## Ba2RuO5 [C2]
ML-r²SCAN results
E_f: -2.1 eV atom⁻¹